ML-r²SCAN with HSE06 band edges predicts that TaAl3/Si(001) (remark: this method failed a lab check) has an n-type Schottky barrier height of 0.4 eV.

ML-r²SCAN+rVV10 gives bilayer CoSe (remark: this method failed a lab check) a work of adhesion (Wad) of 0.38 J/m².

ML-r2SCAN gives Tl5GaSn2 [P-4m2, no. 115] a K0 of 31 GPa.

ML-r²SCAN+rVV10 gives a Pt2NiAl(103) slab [I4/mmm, no. 139] an E_surf of 2.4 J/m².